compound, space group, system, theory, remark, result
HgZnSn2P4, I-4, "Li on Zn's site, in the growth that favours it most", ML-r2SCAN+rVV10 with HSE06 band edges, further charges may be stable, defect formation enthalpy with the Fermi energy at midgap 0.5 eV
ZnIn2ZrO6, Ibca, -, ML-G0W0 with spin-orbit coupling, -, estimated energy gap 3.7 eV
amorphous Zr42Ta14Se44, -, -, ML-r2SCAN with HSE06's shift, a learned potential made the glass; this method failed a lab check, estimated optical band gap E_g from the Tauc plot 2.6 eV
Ga0.61Ti0.39O1.695 glass, -, -, ML-r2SCAN, a learned potential made the glass, estimated bandgap energy with band tails included 3.1 eV
Ag3Al on amorphous Al2O3, -, -, ML-r2SCAN, a learned potential made the glass, W_sep (unrelaxed) 0.9 J/m2
Cs2CO3, P21/c, -, ML-r2SCAN, -, m_h 19 m₀
Pt2Te3 on Ge(110), -, -, ML-r2SCAN with HSE06 band edges, this method failed a lab check, Φ_Bn 0.7 eV
NaI (100) (Fm-3m) deposited on SnO2 (100) (Pca21), -, -, ML-r2SCAN+rVV10, this method failed a lab check, work of separation per unit area 0.6 J/m2